Neither calculated nor measured, every value below is a machine-learned model's estimate of what the named method would find. Some random noise has been added.

We consider the nearest-neighbour configuration of an extra C atom between lattice sites and As occupying one O site in cuprite Cu2O, for which the ML-estimated HSE06 binding energy (energy released when two neutral defects form a neutral pair) is 0.7 eV.
In ML-estimated r2SCAN, the segregation energy (dopant energy at the best interface site minus that inside the semiconductor) associated with the amorphous ScTaO4/SiGe(001) interface with Sn on the Si sublattice (remark: an idealized interface; a learned potential made the glass) is -0.4 eV.
Question: For interstitial Ag and an extra Na atom between lattice sites side by side in zinc-blende GaP, what is the binding energy (drop in energy from two distant neutral defects to one neutral pair) in ML-estimated HSE06? Answer: 0.86 eV.
ML-estimated HSE06 | substitutional C on the Si site in the first coordination shell of a single Zr interstitial in SiGe (F-43m) | complex binding energy (sum of the two neutral formation energies minus that of the neutral pair) | 0.5 eV
Based on ML-estimated HSE06, the neutral-pair binding energy (positive when the pair is more stable than its separate neutral parts) for a pair of adjacent defects in SiGe, ordered as zinc blende (the real alloy is random) comprising an extra Pd atom between lattice sites and the Re_Si substitutional defect is estimated at 1.6 eV.
Applied to one Hf atom in an interstitial position placed at the V3Si-on-Ge(001) interface (remark: an idealized interface), ML-estimated r2SCAN gives the energy of segregation (dopant at the optimal interface site minus dopant in the semiconductor) as -3.6 eV.
Going by ML-estimated HSE06, the defect binding energy (pair and separate parts all uncharged, positive means bound) for WSe2 (P63/mmc) with substitutional As on the Se site sitting right next to the Cl_Se substitutional defect should be 1.4 eV.
